Output of a DFT surrogate for real and hypothetical materials (not simulated directly).

Al9Rh2Dy3 (Immm, No. 71) by ML-r2SCAN meta-GGA -> mean imaginary dielectric constant ε₂ due to interband transitions at wavelengths of 800 to 2500 nm 34
SnRh2Yb (Pnma, No. 62) by ML-r2SCAN meta-GGA -> mean imaginary dielectric constant ε₂ due to interband transitions at wavelengths of 800 to 2500 nm 38
CaZn6Tc5Ge6W2 (Pmm2, No. 25) by ML-r2SCAN meta-GGA -> mean imaginary dielectric constant ε₂ due to interband transitions at wavelengths of 800 to 2500 nm 22
AlZn3Th2Ge4 (P-4m2, No. 115) by ML-r2SCAN meta-GGA -> mean imaginary dielectric constant ε₂ due to interband transitions at wavelengths of 800 to 2500 nm 42
CaRhBi2 (P4/nmm) by ML-r2SCAN meta-GGA -> mean imaginary dielectric constant ε₂ due to interband transitions at wavelengths of 800 to 2500 nm 31
ZnPd2Ba3 (Pnma, No. 62) by ML-r2SCAN meta-GGA -> mean imaginary dielectric constant ε₂ due to interband transitions at wavelengths of 800 to 2500 nm 29
In4VTa3 (P4/mmm, No. 123) by ML-r2SCAN meta-GGA -> mean imaginary dielectric constant ε₂ due to interband transitions at wavelengths of 800 to 2500 nm 34
Ag7Cd2Zn4Al4 (Cm, No. 8) by ML-r2SCAN meta-GGA -> mean imaginary dielectric constant ε₂ due to interband transitions at wavelengths of 800 to 2500 nm 51
SnHf8N4 (C2/m, No. 12) by ML-r2SCAN meta-GGA -> mean imaginary dielectric constant ε₂ due to interband transitions at wavelengths of 800 to 2500 nm 36
Cr3Ni7In2 (I4/mmm) by ML-r2SCAN meta-GGA -> mean imaginary dielectric constant ε₂ due to interband transitions at wavelengths of 800 to 2500 nm 49
Y4NbSiNi3Rh3 (R3, No. 146) by ML-r2SCAN meta-GGA -> mean imaginary dielectric constant ε₂ due to interband transitions at wavelengths of 800 to 2500 nm 40
In2AgMg9 (P4/mmm, No. 123) by ML-r2SCAN meta-GGA -> mean imaginary dielectric constant ε₂ due to interband transitions at wavelengths of 800 to 2500 nm 59
Ga8Au3Sr3 (C2/m, No. 12) by ML-r2SCAN meta-GGA -> mean imaginary dielectric constant ε₂ due to interband transitions at wavelengths of 800 to 2500 nm 51
Rh2Co (P42/mnm, No. 136) by ML-r2SCAN meta-GGA -> mean imaginary dielectric constant ε₂ due to interband transitions at wavelengths of 800 to 2500 nm 76
GaIrNiLa2 (P4/nmm, No. 129) by ML-r2SCAN meta-GGA -> mean imaginary dielectric constant ε₂ due to interband transitions at wavelengths of 800 to 2500 nm 33
Al2AgSc2 (C2/m, No. 12) by ML-r2SCAN meta-GGA -> mean imaginary dielectric constant ε₂ due to interband transitions at wavelengths of 800 to 2500 nm 41
GaPTe (I422, No. 97) by ML-r2SCAN meta-GGA -> mean imaginary dielectric constant ε₂ due to interband transitions at wavelengths of 800 to 2500 nm 4
Sc3Zr2SbN6 (C2/m) by ML-r2SCAN meta-GGA -> mean imaginary dielectric constant ε₂ due to interband transitions at wavelengths of 800 to 2500 nm 20
CaLa3AlGa3Ni (P-3) by ML-r2SCAN meta-GGA -> mean imaginary dielectric constant ε₂ due to interband transitions at wavelengths of 800 to 2500 nm 38
Ag2IrLa8 (C2/m, No. 12) by ML-r2SCAN meta-GGA -> mean imaginary dielectric constant ε₂ due to interband transitions at wavelengths of 800 to 2500 nm 51
Ti3La2Si4 (P21/c, No. 14) by ML-r2SCAN meta-GGA -> mean imaginary dielectric constant ε₂ due to interband transitions at wavelengths of 800 to 2500 nm 28
Ru4Sn3Fe2La6 (P4/mbm, No. 127) by ML-r2SCAN meta-GGA -> mean imaginary dielectric constant ε₂ due to interband transitions at wavelengths of 800 to 2500 nm 35
Zr6P2O (C2/m, No. 12) by ML-r2SCAN meta-GGA -> mean imaginary dielectric constant ε₂ due to interband transitions at wavelengths of 800 to 2500 nm 33
Cu12Ca (I4/mmm, No. 139) by ML-r2SCAN meta-GGA -> mean imaginary dielectric constant ε₂ due to interband transitions at wavelengths of 800 to 2500 nm 42